Surrogate-model predictions

crystal  symmetry  case  method  migration barrier [eV]
ZnSe  F-43m, #216  P_i migration, zinc-blende, singly positive  estimated r²SCAN  0.78